Throughout this document, values are a machine-learned model's estimates of what the named functional would produce, not calculations or measurements. Some random noise has been added.

System: the vacancy-dopant cluster Sb4V in diamond-cubic Ge (Fd-3m) with sulfur at an interstitial site attached (remark: all defects neutral); functional: ML-HSE06; interstitial-to-cluster binding energy: 0.19 eV.
For a system consisting of a nearest-neighbor C_O–Se_O pair in α-quartz GeO₂ (P3₁21), the ML-HSE06 complex binding energy for neutral pair from neutral constituents (positive means attraction) is 1.5 eV.
Q: What is the ML-HSE06 binding energy E$_{b}$ (neutral defects, positive means attraction) for the (W$_{\mathrm{Sr}}$–Ta$_{\mathrm{Ti}}$) defect complex in tetragonal strontium titanium oxide? A: about 0.3 eV.
The ML-HSE06 number for the pair binding energy (neutral pair from neutral constituents, positive = bound) of a Si vacancy defect paired with the Cl interstitial (v_Si–Cl_i) in sinoite (Si2N2O) is 5.8 eV.
When an overlayer of Sb(0001) on Ta<sub>2</sub>Si(101) with boron at an areal density of 13.3 nm^-2 at the buried interface (remark: not checked against measurements) is treated with ML-r2SCAN, the relaxed work of separation is 0.6 J m⁻².
Note that the ML-r2SCAN segregation energy (minimum dopant energy over interface sites minus its energy within the semiconductor) for interstitial nitrogen at the CaAl<sub>2</sub>/Si(111) interface (remark: an idealized interface) is -3.1 eV.
